Surrogate-model predictions

According to surrogate r²SCAN+rVV10, PdCoO2(0001) grown on SrCuAs(0001) (remark: this method failed a lab check: work of separation) has a W_sep of 2.6 J/m2.